Rough figures, taken from calculations and perturbed at random

Q: What does approximate HSE06 give for the Lu_Hf-Ta_Hf complex in monoclinic HfO2 (P21/c)?
A: The transition level above valence band (-1/-2) is 5.19 eV.

Task: estimate the approximate HSE06 result for Al substituting for Zr with Ti on the Hf sublattice as its nearest neighbour in HfZrO4 (Pc) (an ordered alloy) (remark: the host may rearrange around Al_Zr–Ti_Hf(+1)).
Answer: reaction energy gain for Al_Zr(0) + Ti_Hf(+1) → Al_Zr–Ti_Hf(+1) -0.42 eV

Q: What does approximate HSE06 give for N substituting for O in α-quartz SiO2?
A: The ε(+1/0) referenced to the valence band edge is 1.67 eV.

Task: estimate the approximate HSE06 result for mobile interstitial He, q = 0 in crystalline InGaZnO4, with Ga and Zn ordered in rows.
Answer: migration barrier (along [0 1 0]) 0.81 eV

Q: What does approximate HSE06 give for a nearest-neighbor pair of a missing oxygen atom and substitutional zirconium on the yttrium sublattice in bixbyite Y2O3 (remark: at or just beyond a band edge in HSE06)?
A: The thermodynamic charge transition level (-2/-3) from the valence band is 5.94 eV.

Q: What does approximate HSE06 give for B on Si's site next to Ti on Si's site in β-Si3N4?
A: The charge-neutral pair binding energy is 0.53 eV.

Q: What does approximate HSE06 give for a tellurium vacancy beside substitutional chlorine on the tellurium sublattice in ZnTe (F-43m) (remark: Cl_Te–v_Te(0) can rearrange into a lower defect; the host may rearrange around Cl_Te–v_Te(0); v_Te can rearrange into a lower defect)?
A: The binding energy, neutral complex from neutral partners is 0.79 eV.

Q: What does approximate r2SCAN give for interstitial Be atoms carrying total charge +2 in germanium?
A: The migration barrier (in all three dimensions) is 0.21 eV.

Q: What does approximate r2SCAN give for In atom at an interstitial site [+1] in zinc-blende BAs (remark: In r2SCAN another form that isn't compact lies up to 0.4 eV below the one that the barrier counts from)?
A: The migration energy (at least along [1 0 0]) is 2.22 eV.

Q: What does approximate HSE06 give for migration of interstitial Zr in MgO (Fm-3m) (rock-salt, charge +4) (remark: 1 of the search's elastic bands or relaxations gave no result, which could hide a lower path; r2SCAN's barrier changed by -0.43 eV from the smaller supercell to the larger, so it may not be converged in the cell's size)?
A: The energy barrier for diffusion (excluding formation) (in all three dimensions) is 3.37 eV.

Q: What does approximate HSE06 give for a V_Al vacancy beside a Zn_Al substitution in wurtzite AlN (P63mc) (remark: Zn_Al–v_Al can rearrange into a lower defect)?
A: The energy of the -2/-3 transition above the valence band top is 3.09 eV.

Q: What does approximate HSE06 give for S on As's site next to a vacancy of Ga in zinc-blende GaAs?
A: The energy of the -1/-2 transition above the valence band top is 0.71 eV.

Q: What does approximate HSE06 give for a vacancy left by a missing C atom adjacent to a vacancy left by a missing C atom in diamond?
A: The reaction energy gain for v_C(-1) + v_C(-1) → v_C–v_C(-2) is 2.85 eV.

Q: What does approximate HSE06 give for a complex of substitutional Na on the Ca site and substitutional La on the Ca site at nearest-neighbour separation in fluorite CaF2?
A: The binding energy at E_F = mid-gap is 0.78 eV.

Q: What does approximate r2SCAN give for Mg(Rh) diffusing via V(Rh) in Rh (fcc)?
A: The migration enthalpy (in all three dimensions) is 2.23 eV.

Q: What does approximate r2SCAN give for interstitial Ar atoms with charge 0 in Ga2O3 (β-phase)?
A: The diffusion barrier (along [0 1 0]) is 0.16 eV.

Q: What does approximate HSE06 give for Cu interstitial in charge state +1 in LiTaO3 (R3c) (rhombohedral)?
A: The migration barrier (within the (0 0 1) plane) is 1.37 eV.

Task: estimate the approximate HSE06 result for the first-neighbour pair formed by O at a site normally held by S and interstitial H in 2H-MoS2.
Answer: transition level above valence band (+1/0) 0.82 eV

Task: estimate the approximate HSE06 result for one Cl atom in place of a host Se atom with an empty W lattice site as its nearest neighbour in bulk 2H-WSe2.
Answer: binding energy (positive if they attract) (Cl_Se(+1) + v_W(-1) → Cl_Se–v_W(0)) 1.75 eV

Q: What does approximate r2SCAN give for substitutional P on the As sublattice diffusing with a As vacancy carrying total charge +1 in In0.5Ga0.5As, with In and Ga in alternate (001) planes (the real alloy is mostly random)?
A: The migration barrier (within the (0 0 1) plane) is 2.16 eV.

Task: estimate the approximate HSE06 result for the O_N substitutional defect in the first coordination shell of the N vacancy in sinoite (Si2N2O).
Answer: ε(+2/0) − E_V 1.67 eV

Task: estimate the approximate HSE06 result for a complex of N on the O site and Sc replacing a Zr atom in monoclinic ZrO2 (P21/c) (remark: N_O–Sc_Zr(+4) may not be converged).
Answer: binding energy of the complex formed via N_O(+5) + Sc_Zr(-1) → N_O–Sc_Zr(+4) 1.54 eV

Q: What does approximate HSE06 give for one N atom in place of a host Si atom next to a single Zn atom replacing Si in silicon?
A: The binding energy for all-neutral constituents is 2.65 eV.

Q: What does approximate r2SCAN give for carbon migration by the interstitial mechanism in Ti (P63/mmc) (hcp)?
A: The migration enthalpy (within the (0 0 1) plane) is 1.93 eV.